# Values estimated by a neural network for real and hypothetical materials (not simulated directly)

| crystal | space group | case | theory | result |
|---|---|---|---|---|
| ScUS$_4$ | No. 12 | temperature: 300 | ML-DFT (r2SCAN) | isotropic average of the lattice thermal conductivity tensor at 300 K without isotopic disorder (phonon Boltzmann equation, r2SCAN meta-GGA) 8.0 W m⁻¹ K⁻¹ |
| ScO$_2$H | No. 166 | - | ML-DFT (r2SCAN) | isotropic average of the lattice thermal conductivity tensor at 300 K without isotopic disorder (phonon Boltzmann equation, r2SCAN meta-GGA) 18.2 W m⁻¹ K⁻¹ |
| Ba$_2$ZnN$_2$ | No. 139 | - | ML-DFT (r2SCAN) | isotropic average of the lattice thermal conductivity tensor at 300 K without isotopic disorder (phonon Boltzmann equation, r2SCAN meta-GGA) 2.83 W m⁻¹ K⁻¹ |
| CuSbTeS | Pnma | temperature: 300 | ML-r2SCAN+rVV10 | isotropic average of the lattice thermal conductivity tensor at 300 K without isotopic disorder (phonon Boltzmann equation, r2SCAN meta-GGA) 1.81 W m⁻¹ K⁻¹ |
| GePdRuOF8 | P-1 | at 300 K | ML-DFT (r2SCAN) | isotopically pure lattice thermal conductivity 4.1 W m⁻¹ K⁻¹ |
| HgVO(PO$_4$) | No. 19 | calculated at 300 K | ML-DFT (r2SCAN) | isotopically pure lattice thermal conductivity 1.60 W m⁻¹ K⁻¹ |
| Sr$_2$Si | No. 225 | temperature: 300 | ML-DFT (r2SCAN) | isotropic average of the lattice thermal conductivity tensor at 300 K without isotopic disorder (phonon Boltzmann equation, r2SCAN meta-GGA) 5.4 W m⁻¹ K⁻¹ |
| Sr$_2$TiO$_4$ | No. 91 | calculated at 300 K | ML-DFT (r2SCAN) | isotopically pure lattice thermal conductivity 2.49 W m⁻¹ K⁻¹ |
| Sc$_2$OSe$_2$ | No. 14 | temperature: 300 | ML-DFT (r2SCAN) | isotropic average of the lattice thermal conductivity tensor at 300 K without isotopic disorder (phonon Boltzmann equation, r2SCAN meta-GGA) 3.23 W m⁻¹ K⁻¹ |
| PbGeS$_2$ | No. 14 | temperature: 300 | ML-r2SCAN+rVV10 | isotropic average of the lattice thermal conductivity tensor at 300 K without isotopic disorder (phonon Boltzmann equation, r2SCAN meta-GGA) 1.33 W m⁻¹ K⁻¹ |
| CaMg$_7$Hg$_4$S$_{12}$ | No. 173 | temperature: 300 | ML-r2SCAN+rVV10 | isotropic average of the lattice thermal conductivity tensor at 300 K without isotopic disorder (phonon Boltzmann equation, r2SCAN meta-GGA) 1.36 W m⁻¹ K⁻¹ |
| Fr2RuF6 | No. 164 | calculated at 300 K | ML-DFT (r2SCAN) | isotopically pure lattice thermal conductivity 0.91 W m⁻¹ K⁻¹ |
| In$_3$AsO$_7$ | No. 63 | calculated at 300 K | ML-r2SCAN+U | isotopically pure lattice thermal conductivity 3.9 W m⁻¹ K⁻¹ |
| CsTiO$_2$ | No. 122 | calculated at 300 K | ML-r2SCAN+U | isotopically pure lattice thermal conductivity 2.22 W m⁻¹ K⁻¹ |
| Mg$_3$Zn$_3$Te$_4$Se$_2$ | No. 8 | calculated at 300 K | ML-r2SCAN+rVV10 | isotopically pure lattice thermal conductivity 8.5 W m⁻¹ K⁻¹ |
| MgAl3SiSb5 | C2221 | temperature: 300 | ML-DFT (r2SCAN) | isotropic average of the lattice thermal conductivity tensor at 300 K without isotopic disorder (phonon Boltzmann equation, r2SCAN meta-GGA) 21.9 W m⁻¹ K⁻¹ |
| koechlinite (Bi$_2$MoO$_6$) | - | - | ML-DFT (r2SCAN) | isotropic average of the lattice thermal conductivity tensor at 300 K without isotopic disorder (phonon Boltzmann equation, r2SCAN meta-GGA) 1.66 W m⁻¹ K⁻¹ |
| Ca$_2$MgN$_2$ | No. 139 | - | ML-DFT (r2SCAN) | isotropic average of the lattice thermal conductivity tensor at 300 K without isotopic disorder (phonon Boltzmann equation, r2SCAN meta-GGA) 12.3 W m⁻¹ K⁻¹ |
| Na2LiZn3H9O9 | P42bc | at 300 K | ML-DFT (r2SCAN) | isotopically pure lattice thermal conductivity 1.54 W m⁻¹ K⁻¹ |
| SrFeAsO | No. 186 | calculated at 300 K | ML-DFT (r2SCAN) | isotopically pure lattice thermal conductivity 9.3 W m⁻¹ K⁻¹ |
| Y$_3$Sb$_2$SBr$_9$Cl$_6$ | No. 71 | - | ML-r2SCAN+rVV10 | isotropic average of the lattice thermal conductivity tensor at 300 K without isotopic disorder (phonon Boltzmann equation, r2SCAN meta-GGA) 0.50 W m⁻¹ K⁻¹ |
| Zn$_3$GaN$_3$ | No. 62 | calculated at 300 K | ML-DFT (r2SCAN) | isotopically pure lattice thermal conductivity 3.5 W m⁻¹ K⁻¹ |
| ordered Mg$_{0.25}$Zn$_{0.75}$SnAsP | No. 24 | - | ML-r2SCAN+rVV10 | isotropic average of the lattice thermal conductivity tensor at 300 K without isotopic disorder (phonon Boltzmann equation, r2SCAN meta-GGA) 16.8 W m⁻¹ K⁻¹ |
| BaSr2ZnGa4Se10 | P21/c | at 300 K | ML-DFT (r2SCAN) | isotopically pure lattice thermal conductivity 0.59 W m⁻¹ K⁻¹ |